Rough figures, taken from calculations and perturbed at random

| compound | symmetry | case | method | remark | result |
|---|---|---|---|---|---|
| monoclinic HfO2 | P21/c | F on O's site next to S on O's site | approximate HSE06 hybrid DFT | F_O–S_O(+7) is lower with its parts further apart; F_O–S_O(+7) may not be converged; the host may rearrange around S_O(+6); S_O(+6) may not be converged; a level of F_O–S_O may be missing | binding energy (positive if they attract) (F_O(+1) + S_O(+6) → F_O–S_O(+7)) -0.55 eV |
| m-O$_2$Zr | - | Ge replacing Zr next to an interstitial F atom | approximate HSE06 hybrid DFT | Ge_Zr–F_i(+2) can rearrange into a lower defect; Ge_Zr–F_i can rearrange into a lower defect; the host may rearrange around Ge_Zr–F_i(+2); F_i(+1) can rearrange into a lower defect; F_i can rearrange into a lower defect | binding energy (positive if they attract) (Fermi level at the host's own trapped hole's level) -0.1 eV |
| 4H-SiC | P63mc | F on C's site next to vanadium (V, which isn't a vacancy) on Si's site | approximate HSE06 hybrid DFT | - | binding energy (positive if they attract) (F_C(+3) + vanadium_Si(0) → F_C–vanadium_Si(+3)) 0.85 eV |
| GaInO$_4$Zn | P2/m | N replacing O next to an interstitial H atom, chemically ordered alloy | approximate HSE06 hybrid DFT | - | binding energy (positive if they attract) (N_O(-1) + H_i(+1) → N_O–H_i(0)) 1.17 eV |
| CdTe | - | Ag replacing Cd next to P replacing Te | approximate HSE06 hybrid DFT | the host may rearrange around Ag_Cd–P_Te(0) | binding energy (positive if they attract) (between neutral defects) 0.91 eV |
| GaP | - | S replacing P next to Te replacing P | approximate HSE06 hybrid DFT | - | binding energy (positive if they attract) (Fermi level at the valence band's top) -0.32 eV |
| AlN | - | Si replacing Al next to the Al vacancy | approximate HSE06 hybrid DFT | v_Al can rearrange into a lower defect | binding energy (positive if they attract) (between neutral defects) 4.45 eV |
| β-Ga$_2$O$_3$ | - | Be replacing Ga next to Si replacing Ga | approximate HSE06 hybrid DFT | - | binding energy (positive if they attract) (Fermi level at the conduction band's bottom) 0.46 eV |
| Si | - | substitutional As next to an interstitial O atom | approximate HSE06 hybrid DFT | - | binding energy (positive if they attract) (between neutral defects) 0.15 eV |
| beta-N$_4$Si$_3$ | P6$_3$/m | Mg replacing Si next to Mg replacing Si | approximate HSE06 hybrid DFT | the host may rearrange around Mg_Si–Mg_Si(0) | binding energy (positive if they attract) (between neutral defects) 1.64 eV |
| rhombohedral perovskite AlLaO$_3$ | - | Mg replacing Al next to an interstitial H atom | approximate HSE06 hybrid DFT | - | binding energy (positive if they attract) (Mg_Al(0) + H_i(+1) → Mg_Al–H_i(+1)) 0.75 eV |
| rutile GeO$_2$ | - | F replacing O next to the Ge vacancy | approximate HSE06 hybrid DFT | the host may rearrange around F_O–v_Ge(0); F_O–v_Ge can rearrange into a lower defect; v_Ge(0) can rearrange into a lower defect; the host may rearrange around v_Ge(0); v_Ge can rearrange into a lower defect | binding energy (positive if they attract) (between neutral defects) 3.17 eV |
| HfZrO4 | Pc | C on O's site next to W on Hf's site, an ordered alloy | approximate HSE06 hybrid DFT | the host may rearrange around C_O(+4) | binding energy (positive if they attract) (Fermi level at mid-gap) 2.45 eV |
| α-quartz SiO2 | P3221 | P on Si's site next to a vacancy of O | approximate HSE06 hybrid DFT | the host may rearrange around P_Si–v_O(+2) | binding energy (positive if they attract) (P_Si(+1) + v_O(+1) → P_Si–v_O(+2)) 0.01 eV |
| GaN | - | Li replacing Ga next to an interstitial Be atom | approximate HSE06 hybrid DFT | Li_Ga–Be_i(0) can rearrange into a lower defect; Li_Ga–Be_i(0) is lower with its parts further apart; Li_Ga–Be_i can rearrange into a lower defect | binding energy (positive if they attract) (Fermi level at the conduction band's bottom) 3.51 eV |
| rutile O$_2$Ti | - | Al replacing Ti next to Ga replacing Ti | approximate HSE06 hybrid DFT | sensitive to the host's soft mode | binding energy (positive if they attract) (Fermi level at mid-gap) 0.31 eV |
| tetragonal SrTiO3 | I4/mcm | Na on Sr's site next to Na on Sr's site | approximate HSE06 hybrid DFT | sensitive to the host's soft mode; the perfect host can distort, which the reference lacks | binding energy (positive if they attract) (Na_Sr(-1) + Na_Sr(-1) → Na_Sr–Na_Sr(-2)) -0.06 eV |
| Ge | - | substitutional B next to substitutional Bi | approximate HSE06 hybrid DFT | - | binding energy (positive if they attract) (B_Ge(-1) + Bi_Ge(+1) → B_Ge–Bi_Ge(0)) 0.01 eV |
| alpha-Al2O3 | R-3c | Ge on Al's site next to interstitial H | approximate HSE06 hybrid DFT | - | binding energy (positive if they attract) (between neutral defects) 2.72 eV |
| bixbyite In2O3 | Ia-3 | Al on In's site next to Si on In's site | approximate HSE06 hybrid DFT | - | binding energy (positive if they attract) (Fermi level at the conduction band's bottom) 0.01 eV |
| hexagonal BN | - | O replacing N next to Si replacing B | approximate HSE06 hybrid DFT | - | binding energy (positive if they attract) (between neutral defects) 3.19 eV |
| AsGa | - | Si replacing As next to an interstitial Li atom | approximate HSE06 hybrid DFT | - | binding energy (positive if they attract) (Fermi level at the conduction band's bottom) 0.21 eV |
| alpha-CaF$_2$ | - | Y replacing Ca next to a native F interstitial | approximate HSE06 hybrid DFT | - | binding energy (positive if they attract) (between neutral defects) 7.36 eV |
| InP | - | S replacing P next to S replacing P | approximate HSE06 hybrid DFT | - | binding energy (positive if they attract) (Fermi level at the conduction band's bottom) 0.17 eV |